Properties predicted by machine learning for materials that may not exist (not first-principles results):

We ran ML-r2SCAN+rVV10 with HSE06 band edges on F on Se's site in Na2Se (space group Fm-3m) (in the growth that favours it most) (remark: further charges may be stable) and found that its formation energy with Fermi level in mid gap is 0.33 eV.
We ran ML-r2SCAN with HSE06 band edges on Al_Ag in LuAl5Ag2W4O22 (space group C2/c) (at the chemical potential limit most favorable to the defect) (remark: further charges may be stable) and found that its formation energy with Fermi level in mid gap is 3.15 eV.
When Se_Ag in Ag2ZrSe2S (space group C2/m) (at the chemical potential limit most favorable to the defect) is calculated with ML-r2SCAN with HSE06 band edges (remark: further charges may be stable), the formation energy with Fermi level in mid gap is 1.21 eV.
We ran ML-r2SCAN with HSE06 band edges on Cs_i in CsH4F5 (space group I4_1/a) (at the chemical potential limit most favorable to the defect) (remark: further charges may be stable) and found that its formation energy with Fermi level in mid gap is 0.96 eV.
When Rb_i in RbTcO4 (space group I4_1/a) (at the chemical potential limit most favorable to the defect) is calculated with ML-r2SCAN with HSE06 band edges (remark: further charges may be stable), the formation energy with Fermi level in mid gap is 0.21 eV.
When H_i in GeO2 (space group Pbcn) (at the chemical potential limit most favorable to the defect) is calculated with ML-r2SCAN with HSE06 band edges (remark: further charges may be stable), the formation energy with Fermi level in mid gap is 0.07 eV.
We ran an ML model of the study of a defect (r2SCAN+rVV10, against HSE06's band edges) on Li_i in Hg4BeSe5 (space group I-4) (remark: further charges may be stable) and found that its defect's formation energy in mid-gap, under the growth that favours it is -0.05 eV.
We ran ML-r2SCAN with HSE06 band edges on C_O in Sr3SnNb8O24 (space group P-1) (at the chemical potential limit most favorable to the defect) (remark: further charges may be stable) and found that its formation energy with Fermi level in mid gap is 4.16 eV.